Surrogate-model predictions

| Compound | Case | Method | Migration barrier [eV] |
|---|---|---|---|
| diamond-cubic elemental silicon | Mg diffusing interstitially, neutral charge state | ML-predicted r²SCAN | 1.23 |
| 4H-carborundum | diffusion of C-site Cr via C vacancies, 2+ charge state | ML-r²SCAN | 5.37 |